According to an ML model of a dielectric-dependent hybrid+SOC, Ba0.5Pb0.5Hf0.25Sn0.75O3/BaTiO3 on PbHf0.75Ti0.25O3(001) (remark: this method failed a lab check) has a conduction band step from Ba0.5Pb0.5Hf0.25Sn0.75O3 to BaTiO3 of -1.0 eV.

At the ML-DFT-r2SCAN level, RhAsTe (P21) shows a hole effective mass of 0.3 m_e.

According to an ML model of the study of a defect (r2SCAN, against HSE06's band edges), N on Te's site in BeTe (F-43m) (remark: further charges may be stable) has a defect formation energy E_f (EF at midgap, most favorable chemical potentials) of 2.0 eV.

At the ML-r2SCAN+rVV10 with HSE06 band edges level, the TiSi2(001) [Fddd]/Sm2O2Te(101) contact, coincidence cell 3 (remark: this method failed a lab check; 4f levels left out) shows an n-type Schottky barrier of 0.6 eV.

At the ML-DFT-r2SCAN level, a pair of Cr_Si and Si_Cr antisite defects in YCr2Si2 (I4/mmm) (charge: 0) shows an energy cost of swapping two nearby atoms of 2.5 eV.

According to ML-DFT-r2SCAN, the (001) surface of CsAgZrSe2S (Cmcm) has an IP of 4.2 eV.

At the ML-DFT-PBEsol level, the (100) surface of Co2NbSn (Fm-3m) shows a γ_surf of 2.2 J m⁻².

According to ML-DFT-r2SCAN, the (001) surface of LaIrZn3 (Cmcm) has a γ_surf of 1.2 J m⁻².

According to ML-DFT-r2SCAN, the (100) surface of Mg15Be3SiB8N6 (Imm2) has a γ_surf of 1.2 J m⁻².

At the ML-DFT-r2SCAN level, an amorphous SiO2/HfO2 gate stack with 75% P–25% Y oxide dipole layer (remark: a learned potential made the glass; this method failed a lab check; the HfO2 is largely crystalline) shows a Vt shift of -0.41 V.

According to ML-DFT-r2SCAN, Ir3Sb in contact with HfO2, interfacial oxygen 7 nm⁻² (remark: a learned potential made the glass; this method failed a lab check) has a Φm,eff of 5.6 eV.

At the ML-DFT-r2SCAN level, the (116) surface of MnFeCu2Ni2 (I-4m2) shows a WF of 4.6 eV.